Estimated by a model fitted to DFT

| Crystal | Theory | Remark | Work of separation [J/m²] |
|---|---|---|---|
| C40 TaGe2(10-10)/cubic AlAs(110) | ML-r2SCAN+rVV10 | this method failed a lab check: work of separation | 1.48 |